Estimates, from a fitted model

ML-estimated band gap [electron volts]
Ge2 I8 Pb1 Sr3 (P2_1/c, monoclinic) = 1.91
K2Mg3Se4 (potassium magnesium selenide) = 3.56
K2Ag0.95Na0.05PSe4 = 2.17
Ga0.917In0.083As0.04Sb0.96 = 0.63
Sr2GdInSe5 (strontium gadolinium indium selenide) = 2.26
CsPbBr0.39Cl2.61 = 2.85
LaB0.97Y0.03SSeO = 2.77
Cs4HgTe0.25Se3.75HO0.5 = 1.72